According to ML-r2SCAN, tetragonal Zr8Os (space group I4/mmm) has an interband imaginary permittivity ε″ at 3 eV of 16.2.